| Formula | Space group | Theory | Remark | Result |
|---|---|---|---|---|
| K<sub>15</sub>Hf<sub>6</sub>C<sub>2</sub>Cl<sub>43</sub>F<sub>4</sub> | C2, #5 | ML-r²SCAN | - | effective hole mass for density of states calculations 12.2 m_e |
| Ca<sub>4</sub>Zn<sub>30</sub>Si<sub>4</sub>Pt<sub>13</sub>Au<sub>6</sub> | Cmcm, #63 | ML-r²SCAN | - | D(E<sub>F</sub>) 0.271 per eV per atom |
| Ba<sub>2</sub>CaCu<sub>2</sub>CdO<sub>6</sub> | P4/mmm, #123 | ML-r²SCAN | - | effective hole mass for density of states calculations 2.62 m_e |
| CaY<sub>2</sub>Zr<sub>4</sub>Ni<sub>2</sub>Ag<sub>5</sub> | P-3m1, #164 | ML-r²SCAN | - | largest local spin moment inside an integration sphere 0.29 Bohr magnetons |
| MoPt<sub>12</sub>Al<sub>3</sub> | P4/mmm, #123 | ML-r²SCAN | - | magnetic transition temperature from mean-field theory (MFT) 183 K |
| Y<sub>2</sub>Cu | P4/nmm, #129 | ML-r²SCAN | - | absorptive part of the interband relative permittivity at 1.25 eV 23.9 |
| GdNi<sub>3</sub> | R-3m, #166 | ML-r²SCAN | - | C44 55.1 GPa |
| HfVN | P31m | ML-r²SCAN | - | ρ 10.7 g/cm3 |
| La<sub>2</sub>AgSc<sub>8</sub> | P4/mmm, #123 | ML-r²SCAN | - | solar absorptance of an opaque sample 39.8 % |
| LiBO<sub>2</sub> | P4<sub>1</sub>, #76 | ML-r2SCAN shifted to the HSE06 gap | - | birefringence Δn at long wavelengths 0.0121 |
| Ca<sub>5</sub>Mg<sub>4</sub>Hg<sub>4</sub> | I4/m, #87 | ML-r²SCAN | - | maximum plasma energy ħω_p 4.37 eV |
| As<sub>2</sub>TiCu<sub>4</sub>V<sub>4</sub> | Immm, #71 | ML-r²SCAN | - | ρ 7.35 g/cm3 |
| SrZrFeF<sub>9</sub> | P-1, #2 | ML-r2SCAN+U | - | energy of the lowest non-ferromagnetic order relative to the ferromagnetic state -3 meV per magnetic atom |
| TiReTcTe | P4/nmm, #129 | ML-r²SCAN | - | width of the energy range where the principal components of Re ε differ in sign 0.000 eV |
| a-Se<sub>0.35</sub>Sb<sub>0.33</sub>Ge<sub>0.18</sub>Te<sub>0.14</sub> | - | ML-r2SCAN+rVV10 | a learned potential made the glass | average bond length 2.667 angstrom |
| NiCoMo6S8 | P1 | ML-r²SCAN | - | T<sub>lum</sub> (film thickness 10 nm) 28.5 % |